Machine-learning estimates, not calculations

V3Sb(110) (Pm-3n) grown on SrCN2(01-12) (R-3m) was studied in surrogate r2SCAN+rVV10 (remark: this method failed a lab check: work of separation), where its W_sep equals 1.85 J m-2. ScB2(10-11) (P6/mmm) grown on Li2O(111) (Fm-3m) was studied in surrogate r2SCAN+rVV10 (remark: this method failed a lab check: work of separation), where its W_sep equals 0.87 J m-2. Within surrogate r2SCAN+rVV10, Fm-3m Na2S(111) on P63/mmc BN(0001) is found to have a W_sep of 0.26 J m-2. Within surrogate r2SCAN+rVV10, I41/amd Mo2N(001) on P41212 Ti5Si4(001) is found to have a W_sep of 3.67 J m-2. Within surrogate r2SCAN+rVV10, Ti5Se4(110) (I4/m) grown on Hf2S(10-12) (P6_3/mmc) is found to have a W_sep of 2.29 J m-2. Within surrogate r2SCAN+rVV10, Pnma Ir3Si4(100) on Fd-3m ZnAl2O4(100) (remark: this method failed a lab check: work of separation) is found to have a W_sep of 2.53 J m-2. NbSe2(0001) (P6_3/mmc) grown on TaO2(100) (P4_2/mnm) was studied in surrogate r2SCAN+rVV10, where its W_sep equals 0.5 J m-2. Cu(001) bonded to ZnF2(100) (rutile type) was studied in surrogate r2SCAN+rVV10 (remark: this method has passed no lab check, and failed one on pairs that react), where its W_sep equals 0.57 J m-2. TaN(100) (Fm-3m) grown on Pb2O3(100) (P2_1/c) was studied in surrogate r2SCAN+rVV10 (remark: this method failed a lab check: work of separation), where its W_sep equals 2.75 J m-2. Within surrogate r2SCAN+rVV10, ThSe(100) (Fm-3m) grown on Ag2BaGeS4(110) (I-42m) (remark: this method failed a lab check: work of separation) is found to have a W_sep of 0.86 J m-2. Within surrogate r2SCAN+rVV10, Pm-3m ErMg(110) on P63mc GaN(11-20) (remark: this method failed a lab check: work of separation) is found to have a W_sep of 2.76 J m-2. W(100) (Im-3m) grown on MnGa(001) (P4/mmm) was studied in surrogate r2SCAN+rVV10, where its W_sep equals 4.9 J m-2. Within surrogate r2SCAN+rVV10, Co(0001) on ReB2(10−10) (rhenium diboride structure) (remark: this method has passed no lab check, and failed one on pairs that react) is found to have a W_sep of 4.6 J m-2. Pm-3m LuPd(111) on Pm-3m PrMg(111) was studied in surrogate r2SCAN+rVV10, where its W_sep equals 2.23 J m-2. CaMgC2O6(10-14) (R-3) grown on RbTbS2(10-14) (R-3m) was studied in surrogate r2SCAN+rVV10, where its W_sep equals 0.44 J m-2. Within surrogate r2SCAN+rVV10, Ir(001) on Hf-ended HfB2(0001) (aluminium diboride structure) (remark: this method has passed no lab check, and failed one on pairs that react) is found to have a W_sep of 7.08 J m-2. P4/mbm Ta3B2(110) on I-42d CuInSe2(101) was studied in surrogate r2SCAN+rVV10 (remark: this method failed a lab check: work of separation), where its W_sep equals 2.73 J m-2. Within surrogate r2SCAN+rVV10, SrMoO4(001) (I4_1/a) grown on Cu3NbSe4(100) (P-43m) is found to have a W_sep of 0.62 J m-2. Within surrogate r2SCAN+rVV10, ZnS(100) (F-43m) grown on ZnGeP2(100) (I-42d) is found to have a W_sep of 2.35 J m-2. La(111) bonded to LiTaO3(10−10) (lithium niobate type) was studied in surrogate r2SCAN+rVV10 (remark: this method failed a lab check: a work of adhesion's change between two substrates), where its W_sep equals 1.68 J m-2. ZnTe(100) (F-43m) grown on AlSb(110) (F-43m) was studied in surrogate r2SCAN+rVV10, where its W_sep equals 0.73 J m-2. Fd-3m C(111) on F-43m CuI(111)B was studied in surrogate r2SCAN+rVV10, where its W_sep equals 0.89 J m-2. Within surrogate r2SCAN+rVV10, PaAs2(001) (P4/nmm) grown on Pt(111) (Fm-3m) is found to have a W_sep of 3.23 J m-2. ScAl3(100) (Pm-3m) grown on BaNb4O6(001) (P4/mmm) was studied in surrogate r2SCAN+rVV10, where its W_sep equals 2.25 J m-2.